{"compound": "Dy2Ir2AlSn3", "space_group": "Cm, monoclinic", "method": "ML-r²SCAN", "absorption of a small sphere in water (400 to 700 nm) [μm²/μm³]": 14}
{"compound": "Hf8Ir2Bi3", "space_group": "Cmmm", "method": "ML-r²SCAN", "absorption of a small sphere in water (400 to 700 nm) [μm²/μm³]": 13}